AlGa3N4 [P-43m, cubic], Ga monovacancy by ML-r²SCAN with HSE06 band edges (remark: further charges may be stable) -> (0/1−) acceptor level above the valence band 1.70 eV
lithium boron nitride (Li3BN2) [P2_1/c, monoclinic], antisite B on the N sublattice by ML-DD-RSH-CAM (remark: further charges may be stable) -> (0/1−) acceptor level above the valence band 3.48 eV
SrCa(CO3)2 [Pmc2_1, orthorhombic], O-site F by ML-HSE06 (remark: further charges may be stable) -> (0/1−) acceptor level above the valence band 3.85 eV
MgBeSn2P4 [I-4, tetragonal], Sn-site Ti by ML-r²SCAN with HSE06 band edges (remark: further charges may be stable) -> (0/1−) acceptor level above the valence band 1.38 eV